FeO6Si2Zn (C2/c, No. 15)
functional: ML-r2SCAN+U
estimated volume deformation potential of the minimum direct band gap: 1.28 eV

Ni37O38Zn (R-3, No. 148)
functional: ML-r2SCAN+U
volume per atom: 9.12 A^3/atom

Li2PdTe3O12 (R-3m)
functional: ML-r2SCAN shifted to the HSE06 gap
n_∞: 2.09

Cs2CuInPd3Sc4Ta (Cmm2, No. 35)
functional: ML-r2SCAN meta-GGA
L* (CIELAB colour): 74.0

Ni4Ti3Zn (R-3m, No. 166)
functional: ML-r2SCAN meta-GGA
hyperbolic window width: 0.000 eV

Ga2GePt2 (P-3m1, No. 164)
functional: ML-r2SCAN meta-GGA
net spin moment: 0.000 Bohr magnetons per atom

Hf2CuH5C5O8 (Cc, No. 9)
functional: ML-r2SCAN and r2SCAN+rVV10
refr. index: 1.80

BaP10 (Cmc21, No. 36)
functional: ML-r2SCAN meta-GGA
highest figure of merit for piezoelectric energy harvesting: 0.40 GPa